crystal; space group; system; theory; remark; result
cubic Sn27Pd27Zr26; #216; -; ML-DFT-r2SCAN; -; bulk modulus B_0 125 GPa
melt-quenched amorphous Sn0.6Ga0.22W0.12Si0.06O2.01; -; -; ML-r2SCAN+rVV10; a learned potential made the glass; ρ 6.12 g/cm³
rhombohedral ZnBe3Mn4Mg8Ge8O24; #160; -; ML-DFT-HSE06; -; estimated band gap 2.59 eV
orthorhombic LaGeP; #63; -; ML-DFT-r2SCAN; -; formation energy from the elements -1.07 eV per atom
tetragonal Al2MgIr2Li2Si; #115; -; ML-DFT-r2SCAN; -; formation energy from the elements -0.63 eV per atom
Y2HfO5; P-1; temperature: 300; ML-DFT-r2SCAN; -; lattice contribution to the thermal conductivity at 300 K (directional average, single isotope per element, r2SCAN + BTE) 5.8 W m-1 K-1
orthorhombic Ag2SiS3; #36; Si self-interstitial (Si_i), at the allowed chemical potentials that minimize its formation energy; ML-r2SCAN with HSE06 band edges; further charges may be stable; formation energy (E_F = E_g/2) 2.91 eV
tetragonal Pt2Rh4Zr2B; #139; -; ML-DFT-r2SCAN; -; plasma energy ħω_p 3.38 eV
orthorhombic CuBa2Se3; #62; -; ML-DFT-r2SCAN; -; formation energy from the elements -1.63 eV per atom
cubic KBr (100) grown on cubic SrF2 (110); -; -; ML-r2SCAN+rVV10 with HSE06 band edges; -; band offset VBM(film) − VBM(substrate) 2.75 eV
LaSn3/ZnSe (110) metal-semiconductor junction; -; -; ML-DFT-r2SCAN; -; interfacial energy per unit area (γ_int) -0.33 J/m²
monoclinic PdHfSr; #14; -; ML-DFT-r2SCAN; -; shear modulus of elasticity 19.4 GPa